Crystal; Symmetry; Case; Theory; Remark; Result
amorphous Sn31Si29Al21B19 oxide; -; -; ML-r2SCAN+rVV10; a learned potential made the glass; per-atom formation energy -2.48 eV per atom
P4/nmm NdSF(001) deposited on C2/c ZnSiO3(100); -; -; ML-r2SCAN+rVV10 with HSE06 band edges; 4f levels left out; VBO (NdSF relative to ZnSiO3) 1.26 eV
Fr2Mn(SO4)2·6H2O; P21/c; -; ML-DFT-HSE06; -; predicted Eg 5.21 eV
C7H11N3O; P21/m; -; ML-r2SCAN+rVV10; -; bulk modulus 13.4 GPa
OsSiAs; P21/c; -; ML-HSE06, on the structure from r2SCAN+rVV10; -; HSE06 electronic dielectric constant 16.2
LiBiGe3Te5 (001) surface; P4322; -; ML-DFT-r2SCAN; -; ionization energy 4.78 eV
Cu(111) bonded to Mo-terminated MoB2(0001); -; -; ML-r2SCAN+rVV10; this method failed a lab check; work of separation 4.10 J m⁻²
PdTaF7 (10-1) surface; P21/m; from the bulk band edges; ML-DFT-r2SCAN; -; ionization energy 8.34 eV
non-crystalline gallium lutetium oxide (Lu/(Ga+Lu) = 0.17); -; -; ML-r2SCAN with HSE06's shift; "a learned potential made the glass; this method failed a lab check"; predicted Tauc optical gap 3.62 eV
AlCuSnS3; P21/m; -; ML-r2SCAN+rVV10; -; effective mass of electrons 0.55 mₑ
GdSi2 on CdSe(000-1); -; -; ML-DFT-r2SCAN; -; interface energy per unit area -1.21 J m⁻²
Sr2ZnWO6; Immm; -; ML-DFT-HSE06; -; high-frequency dielectric constant ε∞ 4.13